{"compound": "interface between Os3Ta and amorphous Al2O3, interfacial oxygen 7 nm⁻²", "method": "ML-r²SCAN", "remark": "a learned potential made the glass", "unrelaxed interfacial separation energy per unit area [J/m²]": 1.93}
{"compound": "Al69Hf20Zr11 metallic glass", "method": "ML-r²SCAN", "remark": "a learned potential made the glass", "density [g/cm3]": 6.26}
{"compound": "Co2SiPt6Rh8", "space_group": "P1", "method": "ML-r²SCAN", "formation enthalpy [eV atom⁻¹]": -0.14}
{"compound": "Fd-3m ZnFe2O4(111) on P63/mmc Ti(10-10)", "method": "ML-r2SCAN+rVV10", "remark": "this method failed a lab check", "work of separation W_sep [J/m²]": 4.85}